Predictions of a model fitted to DFT for materials that may not exist (not calculations).

According to ML-r2SCAN, Mo<sub>2</sub>Ta<sub>3</sub>Ti<sub>3</sub> (space group R32) has an E<sub>form</sub> of -0.03 eV per atom.